Formula & Symmetry & Method & Real part of the dielectric constant at a wavelength of 633 nm \\
\hline
Zr₃Hf₄ScSb₈ & R-3m & ML-r2SCAN meta-GGA & 3.7 \\